Cd4BeSe5 [I-4], In on Cd's site
functional: ML-r2SCAN+rVV10 with HSE06 band edges
remark: further charges may be stable
charge-state transition level (1+/0) referenced to the VBM: 1.96 eV

ZnBePt2N4 [#82], Al dopant on a Be site (Al_Be)
functional: ML-DD-RSH-CAM
remark: further charges may be stable
charge-state transition level (1+/0) referenced to the VBM: 1.45 eV

Ba7Al2Se9 [#149], Se monovacancy (V_Se)
functional: ML-hybrid DFT (HSE06)
remark: further charges may be stable
charge-state transition level (1+/0) referenced to the VBM: 1.48 eV

Na2W2O7 [#2], Na self-interstitial (Na_i)
functional: ML-DD-RSH-CAM
remark: further charges may be stable
charge-state transition level (1+/0) referenced to the VBM: 5.47 eV